ML estimates for materials that may not exist

ML-r²SCAN+rVV10 predicts that a neutral vacancy on the Se sublattice (V$_{Se}$) in SnSe$_2$ in P6$_3$mc (μ_Se at the Se-rich limit) has a formation energy of 1.72 eV.

ML-r²SCAN+U predicts that a neutral Br vacancy in Mn2(PO4)Br in Pna21 (Br-rich) has a formation energy of 3.91 eV.

ML-r2SCAN predicts that a neutral vacancy on the C sublattice (V$_{C}$) in Ni$_3$C$_2$S$_2$ in R$\bar{3}$m (μ_C at the C-rich limit) has a formation energy of 0.48 eV.

ML-r2SCAN gives a neutral vacancy on the N sublattice (V$_{N}$) in Hf$_2$CaN$_3$ in P$\bar{3}$m1 (μ_N at the N-rich limit) a formation energy of 4.22 eV.

ML-r2SCAN gives a neutral vacancy on the Ni sublattice (V$_{Ni}$) in Ni$_3$Sr in R$\bar{3}$m (μ_Ni at the Ni-rich limit) a formation energy of 0.68 eV.

ML-r²SCAN+rVV10 predicts that a neutral F vacancy in TiCaF6 in P2/c (F-rich) has a formation energy of 5.26 eV.

ML-r2SCAN gives a neutral vacancy on the vanadium sublattice (v$_{V}$) in Nd$_2$V in Pmm2 (μ_V at the V-rich limit) a formation energy of 0.86 eV.

ML-r2SCAN predicts that a neutral vacancy on the Bi sublattice (V$_{Bi}$) in GaBiCa$_2$O$_6$ in P4/nbm (μ_Bi at the Bi-rich limit) has a formation energy of 8.09 eV.

ML-r2SCAN predicts that a neutral vacancy on the U sublattice (V$_{U}$) in U$_3$NaCs$_3$S$_8$ in R$\bar{3}$m (μ_U at the U-rich limit) has a formation energy of 5.23 eV.

ML-r²SCAN+rVV10 predicts that a neutral vacancy on the S sublattice (V$_{S}$) in InBiSeS$_2$ in Pnma (μ_S at the S-rich limit) has a formation energy of 2.14 eV.

ML-r2SCAN gives a neutral vacancy on the Be sublattice (V$_{Be}$) in Be$_3$SeF$_3$ in R$\bar{3}$ (μ_Be at the Be-rich limit) a formation energy of 1.22 eV.

ML-r²SCAN+rVV10 predicts that a neutral vacancy on the Ba sublattice (V$_{Ba}$) in Zn$_3$Ag$_2$Ba in P6/mmm (μ_Ba at the Ba-rich limit) has a formation energy of 2.31 eV.

ML-r2SCAN predicts that a neutral vacancy on the Ge sublattice (V$_{Ge}$) in PdIr$_2$Ge in Pmc2$_1$ (μ_Ge at the Ge-rich limit) has a formation energy of 2.35 eV.

ML-r2SCAN predicts that a neutral vacancy on the Y sublattice (V$_{Y}$) in Y$_2$Ba$_2$S$_5$ in I4/mmm (μ_Y at the Y-rich limit) has a formation energy of 7.93 eV.

ML-r2SCAN gives a neutral O vacancy in Ho2TeO2 in Immm (O-rich) a formation energy of 6.73 eV.

ML-r2SCAN predicts that a neutral La vacancy in La5Ru3 in P-1 (La-rich) has a formation energy of 2.07 eV.